1. glassy Y0.76Ti0.13Hf0.11O1.62: ML-r2SCAN+rVV10 (remark: a learned potential made the glass) dens. 5.54 g/cm3
2. Fe(110)–ZrC(110) (rock salt structure) interface: ML-r2SCAN+rVV10 (remark: this method failed a lab check) ideal work of separation 4.39 J/m2